Estimated by a model fitted to DFT

We ran ML-predicted r2SCAN+rVV10 on hexagonal Be(0001)/orthorhombic Ag3PS4(010) (remark: this method failed a lab check: work of separation) and found that its ideal work of separation is 0.88 J m-2.
We ran ML-predicted r2SCAN+rVV10 on hexagonal WS2(0001)/rhombohedral ZnGeO3(0001) and found that its ideal work of separation is 0.45 J m-2.
We ran ML-predicted r2SCAN+rVV10 on tetragonal NbP(001)/β-Lu2Si2O7(110) (remark: this method failed a lab check: work of separation) and found that its ideal work of separation is 2.07 J m-2.
We ran ML-predicted r2SCAN+rVV10 on Pm-3m YbHg(100) on R-3m B6O(10-11) (remark: this method failed a lab check: work of separation) and found that its ideal work of separation is 3.22 J m-2.
When Pm-3m NbO(110) on Fm-3m NiO(100) is calculated with ML-predicted r2SCAN+rVV10 (remark: this method failed a lab check: work of separation), the ideal work of separation is 1.33 J m-2.
When cubic CsPbF3(100)/orthorhombic Ge2ON2(110) is calculated with ML-predicted r2SCAN+rVV10, the ideal work of separation is 0.96 J m-2.
When C2/c ZnSiO3(110) on P63mc CdS(11-20) is calculated with ML-predicted r2SCAN+rVV10, the ideal work of separation is 0.63 J m-2.
When orthorhombic Nb2B3(010)/tetragonal BaS3(100) is calculated with ML-predicted r2SCAN+rVV10 (remark: this method failed a lab check: work of separation), the ideal work of separation is 2.9 J m-2.
We ran ML-predicted r2SCAN+rVV10 on La(001) on LiAlO2(100) (γ-LiAlO2 structure) (remark: this method failed a lab check: a work of adhesion's change between two substrates) and found that its ideal work of separation is 0.46 J m-2.
We ran ML-predicted r2SCAN+rVV10 on Pnnm PtGe2(110) on Pm-3m VTc(110) and found that its ideal work of separation is 3.31 J m-2.
We ran ML-predicted r2SCAN+rVV10 on orthorhombic PtSi(101)/hexagonal LiPd(10-10) and found that its ideal work of separation is 3.31 J m-2.
When tetragonal CoSn2(110)/orthorhombic BaPd(010) is calculated with ML-predicted r2SCAN+rVV10, the ideal work of separation is 1.56 J m-2.
When V(110) on Si-ended W5Si3(110) (W5Si3 structure) is calculated with ML-predicted r2SCAN+rVV10 (remark: this method has passed no lab check, and failed one on pairs that react), the ideal work of separation is 4.77 J m-2.
When cubic HfRu(110)/monoclinic Sr2Ru3O10(10-1) is calculated with ML-predicted r2SCAN+rVV10, the ideal work of separation is 4.76 J m-2.
We ran ML-predicted r2SCAN+rVV10 on the Zn(0001)/LaPO4(010) interface (remark: this method failed a lab check: a work of adhesion's change between two substrates) and found that its ideal work of separation is 0.38 J m-2.
We ran ML-predicted r2SCAN+rVV10 on orthorhombic RuSb2(110)/rhombohedral RbHoSe2(10-14) and found that its ideal work of separation is 0.48 J m-2.
We ran ML-predicted r2SCAN+rVV10 on orthorhombic CaAg(010)/zinc-blende BeTe(110) (remark: this method failed a lab check: work of separation) and found that its ideal work of separation is 0.61 J m-2.
When orthorhombic Pb2OClF(001)/tetragonal GeO2(101) is calculated with ML-predicted r2SCAN+rVV10, the ideal work of separation is 0.96 J m-2.
We ran ML-predicted r2SCAN+rVV10 on hexagonal NdGa2(0001)/cubic HfO2(110) (remark: this method failed a lab check: work of separation) and found that its ideal work of separation is 1.9 J m-2.
When hexagonal Cr2AlC(0001)/Chevrel-phase Mo3Te4(11-20) is calculated with ML-predicted r2SCAN+rVV10, the ideal work of separation is 2.29 J m-2.
We ran ML-predicted r2SCAN+rVV10 on P4/nmm CaHCl(001) on F-43m GaP(110) and found that its ideal work of separation is 0.27 J m-2.
When P-3m1 Co2AlSi2(11-20) on Fm-3m CoSi2(110) is calculated with ML-predicted r2SCAN+rVV10, the ideal work of separation is 3.58 J m-2.
We ran ML-predicted r2SCAN+rVV10 on P63/mmc Ta2GaC(0001) on P63/mcm Zr5Si3(10-10) and found that its ideal work of separation is 4.74 J m-2.
When tetragonal Nb3B2(100)/monoclinic NbAs2(001) is calculated with ML-predicted r2SCAN+rVV10, the ideal work of separation is 3.83 J m-2.